These calculated values have been blurred a little, so none is exact.

Property: charge-state transition level (-/2-) under the CBM; system: the Nb–vacancy complex (Nb(Mo)–V(S)) in 2H-molybdenum disulfide (P63/mmc); approximate DFT-HSE06 value: about 0.0 eV.
For the Sn–vacancy complex (Sn(In)–V(In)) in IGZO (P2/m, ordered alloy structure) (remark: Sn_In–v_In(+2) can rearrange into a lower defect; the host may rearrange around Sn_In–v_In(+2); a lower state of Sn_In–v_In(+2) may be missing; the host may rearrange around Sn_In–v_In(+1)), the charge-state transition level (2+/+) under the CBM expected from approximate DFT-HSE06 is about 2.36 eV.
For a system consisting of Ca on Zr's site next to a vacancy of O in monoclinic ZrO2 (P21/c) (remark: the host may rearrange around Ca_Zr–v_O(+2); a lower state of Ca_Zr–v_O(+2) may be missing), the approximate DFT-HSE06 charge-state transition level (2+/0) under the CBM is 4.26 eV.
When the Mg–vacancy complex (Mg(Ga)–V(Ga)) in gallium arsenide (remark: Mg_Ga–v_Ga can rearrange into a lower defect) is treated with approximate DFT-HSE06, the charge-state transition level (3-/4-) under the CBM is about 0.58 eV.
In the case of C on O's site next to Zr on Hf's site in monoclinic HfO2 (P21/c), the charge-state transition level (3+/+) under the CBM from approximate DFT-HSE06 is 2.76 eV.
Approximate DFT-HSE06 charge-state transition level (2+/0) under the CBM for the La–vacancy complex (La(Al)–V(Al)) in sapphire (alumina) (remark: La_Al–v_Al(+2) can rearrange into a lower defect; the host may rearrange around La_Al–v_Al(+2); La_Al–v_Al(0) can rearrange into a lower defect; the host may rearrange around La_Al–v_Al(0); La_Al–v_Al can rearrange into a lower defect): about 7.47 eV.
Property: charge-state transition level (-/2-) under the CBM; system: a carbon divacancy (V(C)–V(C)) in 4H-silicon carbide (P63mc); approximate DFT-HSE06 value: -0.2 eV.
For the charge-state transition level (2+/-) under the CBM for the Sn–vacancy complex (Sn(Ga)–V(Zn)) in IGZO (P2/m, ordered alloy structure) (remark: the host may rearrange around Sn_Ga–v_Zn(+2); a lower state of Sn_Ga–v_Zn(+2) may be missing), the approximate DFT-HSE06 value is 1.93 eV.
If approximate DFT-HSE06 is used for the S–vacancy complex (S(P)–V(In)) in indium phosphide (remark: S_P–v_In(+1) can rearrange into a lower defect; S_P–v_In can rearrange into a lower defect), the resulting charge-state transition level (+/0) under the CBM is 1.32 eV.
At the approximate DFT-HSE06 level, the charge-state transition level (5+/3+) under the CBM for the Cl–O complex (Cl(O)–O(i)) in m-zirconia (remark: Cl_O–O_i(+5) has rearranged away from the named sites; the host may rearrange around Cl_O–O_i(+5); Cl_O–O_i(+5) may not be converged; Cl_O–O_i(+3) has rearranged away from the named sites) is 4.97 eV.
The charge-state transition level (0/-) under the CBM that approximate DFT-HSE06 assigns to the F–Y complex (F(O)–Y(Hf)) in baddeleyite-type hafnium oxide is 0.17 eV.
Note that the approximate DFT-HSE06 charge-state transition level (2+/0) under the CBM for the C–vacancy complex (C(P)–V(P)) in indium phosphide is 0.64 eV.
The table lists the approximate DFT-HSE06 charge-state transition level (0/-) under the CBM for the Si–vacancy complex (Si(Hf)–V(O)) in polar orthorhombic hafnium oxide (Pca21) as about 1.26 eV.
